| Formula | Symmetry | System | Functional | Thermal diffusivity of the lattice [mm²/s] |
|---|---|---|---|---|
| Ca₃Al₂N₄ | C2/c, #15 | at 300 K | ML-DFT-r2SCAN | 2.50 |
| BaNMnH | P3m1, #156 | at 300 K | ML-DFT-r2SCAN | 2.74 |
| K₂NaTlF₆ | Fm3̄m, #225 | at 300 K | ML-DFT-r2SCAN | 0.42 |
| MnGaTaO₆ | P4₂nm, #102 | at 300 K | ML-r²SCAN+U | 3.49 |